Crystal  Symmetry  System  Method  Remark  Result
rhombohedral Ta$_4$N$_3$Au(01-18) surface  R-3m  -  ML-r²SCAN  -  OH adsorption energy using the regularized-restored SCAN (r²SCAN) functional -1.66 eV
tetragonal ScMg$_2$Hf  P4mm  -  ML-r²SCAN  -  free-carrier plasma frequency 3.35 eV
orthorhombic Y$_3$AlO$_6$  Cmc2$_1$  N substitutional on O (N$_{\mathrm{O}}$)  ML-r²SCAN with HSE06 band edges  further charges may be stable  transition level ε(0/−) measured from the VBM 2.21 eV
amorphous SiO2/HfO2 with an oxide layer of 75% Lu and 25% Yb  -  -  ML-r²SCAN  a learned potential made the glass; this method failed a lab check; the HfO2 is largely crystalline  threshold voltage shift ΔV$_{th}$ -0.256 V
Ca$_3$Zr deposited on a-SiO$_2$  -  -  ML-r²SCAN  a learned potential made the glass  unrelaxed work of adhesion 3.17 J/m2
1L-WS$_2$ on a Td-MoTe$_2$ electrode  -  -  ML-r²SCAN+rVV10 with HSE06 band edges  this method failed a lab check  electron Schottky barrier 0.95 eV
rhombohedral MgSn(BO$_3$)$_2$  R-3  Si substitutional on B (Si$_{\mathrm{B}}$)  ML-DD-RSH-CAM  further charges may be stable  transition level ε(0/−) measured from the VBM 6.96 eV
CrMo31O48  R3  neutral O vacancy, O-rich  ML-r²SCAN  -  defect formation enthalpy ΔH$_f$ 4.71 eV
La2MnAuN  P4/mmm  -  ML-r²SCAN  -  E$_{form}$ -0.96 eV/atom
cubic Nd$_5$Be$_3$CoCuSe$_{12}$  F-43m  -  ML-r²SCAN  without LO-TO splitting  top zone-centre optical mode 483 cm-1
hexagonal MoPt$_8$(11-23) surface  P6/mmm  -  ML-RPBE  -  E$_{ads}$(H) from RPBE -0.43 eV
tetragonal Ra$_2$CoNbO$_6$  I4/mmm  -  ML-r²SCAN+U  without LO-TO splitting  top zone-centre optical mode 740 cm-1
tetragonal SrNi$_4$Ga$_8$(001) surface  I4/mmm  -  ML-r²SCAN  -  work function 3.13 eV
monoclinic BaFe(AsO$_4$)$_2$  C2/m  -  ML-r²SCAN+U and HSE06  -  static ε$_r$ 13.6
cubic CaCo$_2$O$_4$  Fd-3m  -  ML-r²SCAN+U  -  shear modulus 51 GPa
monoclinic KCu$_2$Sb$_2$  C2/m  -  ML-r²SCAN+D4  -  shear modulus 19.6 GPa